Learned estimates of DFT results.

| Crystal | Symmetry | Method | νd |
|---|---|---|---|
| TlC6OF5 | P-1 | ML-r2SCAN+rVV10 shifted to the HSE06 gap | 18 |
| C8H10Cl2N6Zn | C2/c | ML-r2SCAN+rVV10 shifted to the HSE06 gap | 30 |
| Ti(PO4)F | C2/c | ML-r2SCAN shifted to the HSE06 gap | 20 |
| K2LiMnF6 | Fm-3m | ML-r2SCAN+U shifted to the HSE06 gap | 51 |
| AgYO2 | I4_1/amd | ML-r2SCAN shifted to the HSE06 gap | 22 |
| SrCa2Mg3Ti6O18 | Pm | ML-r2SCAN shifted to the HSE06 gap | 21 |
| Zr2(PO4)2(TeO4) | C2/m | ML-r2SCAN shifted to the HSE06 gap | 40 |
| ZnSc2GeO6 | P-1 | ML-r2SCAN+U shifted to the HSE06 gap | 42 |